| crystal | space group | functional | ε(0) |
|---|---|---|---|
| Ga2SrBa2O6 | P-1 | ML-r2SCAN+U and HSE06 | 13.8 |